Surrogate-model predictions for possibly hypothetical materials (not first-principles results):

TiSi-terminated Ti5Si3(0001) (Mn5Si3 structure)–Cu3Au(111) interface / ML-r²SCAN+rVV10 (remark: this method failed a lab check) / work of separation 3.0 J/m²
Ni2Si(100) (Co2Si structure)–Sc(0001) interface / ML-r²SCAN+rVV10 (remark: this method failed a lab check) / work of separation 4.1 J/m²
W-terminated W2B(001) (CuAl2 structure)–Ir(111) interface / ML-r²SCAN+rVV10 (remark: this method failed a lab check) / work of separation 6.4 J/m²
V-terminated SrVO3(001) (cubic perovskite structure)–Ni(001) interface / ML-r²SCAN+rVV10 (remark: this method failed a lab check) / work of separation 2.3 J/m²